A fitted model's guesses for known or invented materials.

- LiMnRhO₄ (space group #152): ML-HSE06 optical birefringence 0.53
- Sc₆TeO₁₂ (space group #148): ML-r2SCAN optical birefringence 0.03
- HgInAlTe₂S₂ (space group #1): ML-HSE06 optical birefringence 0.16
- InRh3S6 (space group P4/mbm): ML-r2SCAN and r2SCAN+rVV10 optical birefringence 0.08
- CeHf₂O₆ (space group #15): ML-HSE06, of the electrons alone, at long wavelengths optical birefringence 0.09
- AgCuScF₆ (space group #163): ML-r2SCAN+U and HSE06 optical birefringence 0.06
- ScSbS₃ (space group #160): ML-r2SCAN and r2SCAN+rVV10 optical birefringence 0.63
- KGaSe3 (space group P21/c): ML-r2SCAN, of the electrons alone, at long wavelengths optical birefringence 0.38
- Bi₁₂MnO₂₀ (space group #197): ML-r2SCANh, of the electrons alone, at long wavelengths optical birefringence 0.01
- CaMgO2 (space group Pmmn): ML-r2SCAN optical birefringence 0.02
- CdSrNiWO6 (space group F-43m): ML-HSE06, on the structure from r2SCAN+U, of the electrons alone, at long wavelengths optical birefringence 0.00
- YVOS2 (space group C2/m): ML-HSE06 optical birefringence 0.30
- LiCrMo₂O₈ (space group #15): ML-r2SCAN+U and HSE06 optical birefringence 0.08
- SiTe2Se6 (space group C2/m): ML-r2SCAN and r2SCAN+rVV10 optical birefringence 1.33
- ZrHf2O6 (space group P21/c): ML-HSE06, of the electrons alone, at long wavelengths optical birefringence 0.07
- Mn(GaH₄)₂ (space group #118): ML-HSE06 optical birefringence 0.04
- Tl₃AuSSe₂ (space group #8): ML-r2SCAN and r2SCAN+rVV10 optical birefringence 0.47
- AgNiVO₄ (space group #82): ML-r2SCAN optical birefringence 0.06
- RbHf₄Ta₂N₉ (space group #2): ML-r2SCAN optical birefringence 0.53
- BaP2O6 (space group Pmma): ML-r2SCAN, of the electrons alone, at long wavelengths optical birefringence 0.03
- BaCuAlS₃ (space group #63): ML-HSE06 optical birefringence 0.15
- RbCaBrCl₄ (space group #62): ML-HSEsol, of the electrons alone, at long wavelengths optical birefringence 0.37
- Cu₂ZnFeTe₃S (space group #8): ML-r2SCAN optical birefringence 0.42
- W₃Se₄O₂ (space group #187): ML-r2SCAN and r2SCAN+rVV10 optical birefringence 1.44